amorphous S0.38Sb0.32As0.3
functional: ML-r2SCAN+D3
remark: a learned potential made the glass
formation energy: -0.05 eV/atom

amorphous Si78Mg17Y5 oxide
functional: ML-r2SCAN
remark: a learned potential made the glass
formation energy: -2.95 eV/atom

amorphous Se0.82Ga0.06Sb0.06Ge0.06
functional: ML-r2SCAN+D3
remark: a learned potential made the glass
formation energy: -0.07 eV/atom

amorphous Y0.45Al0.3Si0.25O1.63
functional: ML-r2SCAN
remark: a learned potential made the glass
formation energy: -3.40 eV/atom